According to ML-HSE06, C5H16CdCl2O9P2 (P-1) has an estimated band gap of 6.12 eV.
At the ML-HSE06 level, Nd2HgO4 (C2/m, No. 12) (remark: 4f levels left out) shows an estimated band gap of 3.77 eV.
According to ML-HSE06, RbNa(OH)2 (Fdd2, No. 43) has an estimated band gap of 5.37 eV.
At the ML-G0W0 with spin-orbit coupling level, Li2HgSnTe4 (Pmn2_1, No. 31) shows an estimated band gap of 1.52 eV.
At the ML-HSE06 level, Tl2UI4Br2 (C2/m, No. 12) shows an estimated band gap of 2.60 eV.
At the ML-HSE06 level, C12H9BaN3O4 (P-1) shows an estimated band gap of 3.98 eV.
At the ML-HSE06 level, Cs2SmReN4 (Pc, No. 7) (remark: 4f levels left out) shows an estimated band gap of 3.03 eV.
At the ML-HSE06 level, Si4B12O13 (P-3m1, No. 164) shows an estimated band gap of 2.86 eV.